Estimates for ideal, clean interfaces

crystal  theory  remark  W_sep [J/m^2]
Mo₂C(101) (Pbcn)/YSF(0001) (P6₃/mmc) junction  estimated r²SCAN+rVV10  this method failed a lab check: work of separation  1.3
P4/mmm Sr2Nb5O9(001) on P-3m1 TiSe2(0001)  estimated r²SCAN+rVV10  -  1.4
RbTmS₂(0001) (R3̄m)/Y₂Si₂O₇(110) (C2/m) junction  estimated r²SCAN+rVV10  -  0.3
Ti₃InN(111) (Pm3̄m)/Ti₃Ge(101) (I4̄) junction  estimated r²SCAN+rVV10  -  3.6